Machine-learning estimates, not calculations

With estimated HSE06, we obtain for a complex of an O atom occupying a Si site and an O interstitial in diamond cubic Si in Fd-3m (remark: shallow levels aren't counted) a location of ε(+1/0) above the valence band edge of 0.39 eV. Calculations on the N-on-O substitution directly beside K at an interstitial site in bromellite (BeO) with surrogate HSE06 yield an association energy for N_O(+1) + K_i(+1) → N_O–K_i(+2) of -0.57 eV. Calculations on Ge occupying one Ga site next to the Sr_Ga substitutional defect in wurtzite GaN in P63mc with ML-HSE06 (remark: shallow levels aren't counted) yield a +1/0 ionization level above the VBM of 0.36 eV. Calculations on an O vacancy beside Ga in place of one Hf atom in hafnon (HfSiO4) with ML-HSE06 yield a complex binding energy for total charge +1 of 1.62 eV. Calculations on sodium migration by the vacancy mechanism in ZrN in Fm-3m (rock-salt, on N's site, paired with a vacancy of N) with ML-r2SCAN yield an energy barrier for diffusion (excluding formation) of 3.89 eV. With ML-predicted HSE06, we obtain for a single Al atom replacing Ti with one Cd atom in place of a host Sr atom as its nearest neighbour in tetragonal SrTiO3 in I4/mcm a E_B (neutral) of 0.07 eV. With ML-predicted HSE06, we obtain for In on Hf's site next to interstitial K in monoclinic HfO2 in P21/c (remark: shallow levels aren't counted) a thermodynamic charge transition level (0/-2) from the valence band of 5.55 eV. Calculations on substitutional As on the Ge sublattice next to a V_Ge vacancy in SiGe, ordered as zinc blende (the real alloy is random) with ML-estimated HSE06 yield a binding energy, neutral complex from neutral partners of 1.12 eV. With surrogate HSE06, we obtain for a complex of a B atom occupying an Al site and a missing Al atom in alpha-Al2O3 in R-3c (remark: shallow levels aren't counted) a +3/+2 thermodynamic level (from VBM) of 0.17 eV. Calculations on Lu at a site normally held by C immediately neighbouring one N atom in an interstitial position in 4H-SiC with ML-predicted HSE06 (remark: shallow levels aren't counted) yield a +1/0 transition level relative to the CBM (downward) of 1.59 eV. Calculations on substitutional S on the O sublattice next to a F atom at an interstitial site in α-quartz SiO2 with ML-HSE06 (remark: shallow levels aren't counted) yield a location of ε(+2/+1) above the valence band edge of 0.43 eV. Calculations on lanthanum replacing an yttrium atom next to an oxygen vacancy in bixbyite Y2O3 with surrogate HSE06 (remark: shallow levels aren't counted) yield a ε(+2/+1) − E_V of 3.06 eV. With surrogate HSE06, we obtain for a F atom at an interstitial site next to interstitial Na in rutile SnO2 (remark: shallow levels aren't counted) a +1/0 charge-state transition energy above the VBM of 0.58 eV. Calculations on a single Zn atom replacing Ti directly beside one Be atom in an interstitial position in anatase (TiO2) with ML-HSE06 yield an association energy for Zn_Ti(+1) + Be_i(+2) → Zn_Ti–Be_i(+3) of 0.18 eV. Calculations on a defect pair of a K interstitial defect and a vanadium interstitial defect in beta-trisilicon tetranitride with ML-predicted HSE06 (remark: shallow levels aren't counted) yield a (+3/+2) triple donor level above the valence band of 1.58 eV. Calculations on N at a site normally held by O and In occupying one Mg site on neighbouring sites in MgO in Fm-3m with surrogate HSE06 yield a complex binding energy with E_F at the conduction band's bottom of 0.56 eV.